Estimated by a model fitted to DFT

Compound & Method & Remark & Work of separation [J/m²] \\
\hline
HoMg (100)/LaGaO3 (100) junction & ML-predicted r²SCAN+rVV10 & this method failed a lab check: work of separation & 2.7 \\
NdPt2 (111)/ZrSe2 (0001) junction & ML-predicted r²SCAN+rVV10 & this method failed a lab check: work of separation & 1.5 \\
ZrN (100)/MoC (10-10) junction & ML-predicted r²SCAN+rVV10 & - & 3.3 \\
SrS (100)/Rh2S3 (100) junction & ML-predicted r²SCAN+rVV10 & - & 1.1 \\
Ni2In3 (0001)/TiB (101) junction & ML-predicted r²SCAN+rVV10 & - & 3.1 \\
Ta2B (001)/LuMg (100) junction & ML-predicted r²SCAN+rVV10 & - & 3.4 \\
Ag2ZnSnS4 (001)/SrTiO3 (100) junction & ML-predicted r²SCAN+rVV10 & - & 0.8 \\
P-4m2 Ga2AsP(001) [zincblende (100)] on Cmcm DyCl3(001) & ML-predicted r²SCAN+rVV10 & - & 0.2 \\